Output of a DFT surrogate (not calculations):

According to ML-DFT-r2SCAN, Cu₃FeZn₄F₁₄ (P2) has an elastic constant (C66) of 23.8 GPa.
According to ML-DFT-r2SCAN, Zn₆PdMg₂ (C2/m) has an elastic constant (C66) of 36.6 GPa.
At the ML-DFT-r2SCAN level, MgZrAgZn (Cmmm) shows an elastic constant (C66) of 36.1 GPa.
At the ML-DFT-r2SCAN level, NbNi₂Sc₂ (Cmmm) shows an elastic constant (C66) of 43.9 GPa.
At the ML-DFT-r2SCAN level, Cu₆Pt₆Y (Immm) shows an elastic constant (C66) of 60.8 GPa.
At the ML-r2SCAN+rVV10 level, SnHg₂GeAs₄ (I-42m) shows an elastic constant (C66) of 33.6 GPa.
According to ML-DFT-r2SCAN, BaSrYNbO6 (P42/n) has an elastic constant (C66) of 75.6 GPa.
According to ML-DFT-r2SCAN, Sn₄AuCo (P4/mmm) has an elastic constant (C66) of 29.7 GPa.
According to ML-DFT-r2SCAN, NbHfCa₂As₄ (P2/m) has an elastic constant (C66) of 57.4 GPa.
At the ML-DFT-r2SCAN level, In₂PdY (I4/mmm) shows an elastic constant (C66) of 41.7 GPa.
At the ML-DFT-r2SCAN level, DyZr₄Be₃₄Ge₂Ru₂ (I4/mmm) shows an elastic constant (C66) of 129.0 GPa.
At the ML-DFT-r2SCAN level, ZrTaCo2 (Amm2) shows an elastic constant (C66) of 76.9 GPa.
At the ML-DFT-r2SCAN level, Hf6Ni5Zn (P4/m) shows an elastic constant (C66) of 52.1 GPa.
At the ML-DFT-r2SCAN level, Ru₂AgRe₄O₅ (P4mm) shows an elastic constant (C66) of 120.6 GPa.
According to ML-DFT-r2SCAN, Ti₃Er₂Sb₄ (P4₁2₁2) has an elastic constant (C66) of 63.6 GPa.
At the ML-DFT-r2SCAN level, Pd₂In₂Ca (I4/mmm) shows an elastic constant (C66) of 22.5 GPa.
At the ML-r2SCAN+rVV10 level, CaTb2S4 (I-42d) shows an elastic constant (C66) of 34.9 GPa.
According to ML-r2SCAN+rVV10 and r2SCAN, Cd₂MgSe₃ (Imm2) has an elastic constant (C66) of 8.9 GPa.
At the ML-DFT-r2SCAN level, Y2NiZn3Au4 (P-4m2) shows an elastic constant (C66) of 35.6 GPa.
According to ML-r2SCAN+U+rVV10, PuBa₂CsO₅ (Immm) has an elastic constant (C66) of 20.1 GPa.
According to ML-DFT-r2SCAN, AgBSe₂ (I-42d) has an elastic constant (C66) of 32.8 GPa.
At the ML-DFT-r2SCAN level, ErPd2Ga (Pm) shows an elastic constant (C66) of 42.9 GPa.
At the ML-DFT-r2SCAN level, Sc4TiFe5 (P4/mmm) shows an elastic constant (C66) of 40.9 GPa.
According to ML-DFT-r2SCAN, Sr₄AlSi₂Ni₂Pd (F222) has an elastic constant (C66) of 23.4 GPa.